Read every value below as a machine-learned estimate of what the stated method would give, not as a calculation or measurement. Some random noise has been added.

As for the germanium-tungsten pair (GeC–WC) in diamond (carbon), the binding energy of the complex (energy cost of separating the pair) for neutral defects with ML-estimated HSE06 comes out at about -0.52 eV.
ML-estimated HSE06 binding energy (positive if they attract) (between neutral defects) for the As_O–Re_Sc complex in C-type Sc2O3: 1.1 eV.
Within ML-estimated HSE06, the E_bind (neutral defects, energy released on pairing) for Y_Mg-V_Mg in magnesium oxide (MgO) comes to about 5.26 eV.
We consider the Fe(Si)-B(Hf) complex in hafnon (hafnium silicate), for which the ML-estimated HSE06 binding energy (positive if they attract) (between neutral defects) is about 1.8 eV.
The table lists the ML-estimated HSE06 E$_b$ (neutral pair from neutral constituents, energy cost of separating the pair) for a Zn–Ti defect pair (Zn$_{i}$–Ti$_{i}$) in cubic scandium oxide (Ia$\bar{3}$, no. 206) as 0.24 eV.
For a system consisting of P incorporated on the Zn sublattice neighboring the Cu interstitial (P_Zn–Cu_i) in zincblende SZn, the ML-estimated HSE06 binding energy for neutral pair from neutral constituents (positive means attraction) is 2.3 eV.
With exchange and correlation described by ML-estimated HSE06, the E_bind (> 0 is attractive) for neutral pair from neutral constituents for a pair made of La substituting for Ti and Y substituting for Sr in antiferrodistortive strontium titanate is 3.33 eV.
The ML-estimated HSE06 result for the binding energy (positive if they attract) (between neutral defects) of a vacancy of O next to interstitial Mn in alpha-quartz GeO2 (P3121) is about 2.4 eV.
Note that the ML-estimated HSE06 binding energy (positive if they attract) (between neutral defects) for a Bi–Pt defect pair (Bi_S–Pt_i) in 2H-MoS2 is about 1.1 eV.
For Ba on Ti's site next to Bi on O's site in rutile TiO2 (P42/mnm), the E_bind (neutral pair from neutral constituents, energy released on pairing) expected from ML-estimated HSE06 is 4.66 eV.
The ML-estimated HSE06 pair binding energy (positive = bound) for neutral defects for the complex formed by a Cl interstitial and a Zn interstitial in antiferrodistortive SrTiO3 is 3.6 eV.
For Ge on Si's site next to interstitial Ti in 3C-SiC (F-43m), ML-estimated HSE06 gives the binding energy (positive if they attract) (between neutral defects) as 0.97 eV.
